cubic NaY3F10 (Fm-3m, cubic), O_F center, in the growth that favours it most | ML-r²SCAN with HSE06 band edges (remark: further charges may be stable) | E_f(q = +2, EF = E_VBM): -1.15 eV
orthorhombic CaGeN2 (Pbca, orthorhombic), Ge_i center, in the growth that favours it most | ML-r²SCAN with HSE06 band edges (remark: further charges may be stable) | E_f(q = +2, EF = E_VBM): 0.79 eV
Mg15BeS16 (I-43m), Cr on Be's site, in the growth that favours it most | ML-r²SCAN+rVV10 with HSE06 band edges (remark: further charges may be stable) | E_f(q = +2, EF = E_VBM): -1.78 eV
monoclinic Gd2O3 (gadolinium oxide) (P2_1/c, monoclinic), V_O center, in the growth that favours it most | ML-r²SCAN with HSE06 band edges (remark: further charges may be stable) | E_f(q = +2, EF = E_VBM): -6.59 eV
PrOCl (P4/nmm), N on O's site, in the growth that favours it most | ML-r²SCAN+rVV10 with HSE06 band edges (remark: further charges may be stable) | E_f(q = +2, EF = E_VBM): -1.95 eV
natrotantite (Na2Ta4O11), N_O center, in the growth that favours it most | ML-r²SCAN with HSE06 band edges (remark: further charges may be stable) | E_f(q = +2, EF = E_VBM): -2.09 eV
BaCd2AsP (P3m1), As on Cd's site, in the growth that favours it most | ML-r²SCAN with HSE06 band edges (remark: further charges may be stable) | E_f(q = +2, EF = E_VBM): 1.07 eV
rhombohedral In6TeO12 (R-3, rhombohedral), Ce_In center, in the growth that favours it most | ML-r²SCAN with HSE06 band edges (remark: further charges may be stable) | E_f(q = +2, EF = E_VBM): -2.77 eV
monoclinic In2Ti2O7 (C2/m, monoclinic), N_O center, in the growth that favours it most | ML-r²SCAN with HSE06 band edges (remark: further charges may be stable) | E_f(q = +2, EF = E_VBM): -0.64 eV
monoclinic Sr(BrO3)2·H2O (C2/c, monoclinic), H_Sr center, in the growth that favours it most | ML-r²SCAN with HSE06 band edges (remark: further charges may be stable) | E_f(q = +2, EF = E_VBM): -0.32 eV
cubic CsPaO3 (Fd-3m, cubic), O_i center, in the growth that favours it most | ML-r²SCAN with HSE06 band edges (remark: further charges may be stable) | E_f(q = +2, EF = E_VBM): 1.47 eV
orthorhombic Ba4Te3Se (Cmmm, orthorhombic), Te_Se center, in the growth that favours it most | ML-r²SCAN+rVV10 with HSE06 band edges (remark: further charges may be stable) | E_f(q = +2, EF = E_VBM): 0.62 eV